Estimates, from a fitted model

Columns: ML-estimated average atomic volume [Å³/atom]; ML-estimated formation enthalpy [eV/atom]
UFeGe3 (Cmcm, orthorhombic), 17.41 -0.37
Zn2Po3S8, 24.4 -0.28
Sr2PaBiO6, 15.52 -2.94
Th3Fe3AgF20, 14.01 -3.40
ThP2, 21.5 -1.24
ThV2H6O10, 11.09 -1.99
K3Dy3Am2Ga6, 27.9 -0.46
PuZn3Cu2, 16.11 -0.27
Cs2UCl3, 34.6 -1.99
Li4Th2Te3O15 (R-3c, rhombohedral), 11.62 -2.30
AmVH2O5, 11.20 -2.38
U2Cu, 19.05 0.01
AcHSe, 22.1 -1.68
RbPa6Cl19, 28.3 -2.19
LiNpH2SeO7, 12.34 -1.80
KNp3S4O7, 18.36 -2.36
U2Mn3Si4, 15.64 -0.52
LiO20U4V3, 15.16 -2.88
Ir3Np, 16.78 -0.54
NaUNiSO5, 14.10 -2.25
UCu2Ge2, 16.81 -0.36
Pd2SmPaO6, 12.83 -2.55
UAgPO6, 14.88 -2.51
ThNdGe, 27.8 -0.75